Estimates from a network trained on simulations for possibly hypothetical materials (not calculations):

crystal & symmetry & case & functional & remark & result \\
\hline
AuIn2/Si (100) stack & - & - & ML-r2SCAN with HSE06 band edges & this method failed a lab check & n-type SBH 0.67 eV \\
PbTi0.25Ge0.75O3/K0.5Na0.5NbO3 on SrTiO3(001) & - & - & an ML model of a dielectric-dependent hybrid + SOC & this method failed a lab check & valence-band edge of PbTi0.25Ge0.75O3 above that of K0.5Na0.5NbO3 0.90 eV \\
largely disordered Pb3Si/a-ZrO2 interface, interfacial oxygen 7 nm⁻² & - & - & ML-r²SCAN & a learned potential made the glass & W_sep (unrelaxed) 3.10 J/m^2 \\
Cs5Ga3Se7 & P41212 & Ga migration by the interstitial mechanism, charge: 2, path: the easiest & ML-HSE06 on a learned potential's paths & - & diffusion barrier 0.51 eV \\